Machine-learning estimates, not calculations

## monoclinic HfO2 in P21/c, 1NN complex of one Cu atom in an interstitial position with Al at a site normally held by Hf
ML-HSE06 results
energy gain upon Al_Hf(0) + Cu_i(+2) → Al_Hf–Cu_i(+2): 1.5 eV

## 3C-SiC, +1 state of Ru on the C site paired with a C vacancy
ML-HSE06 results
activation energy for migration: 5.82 eV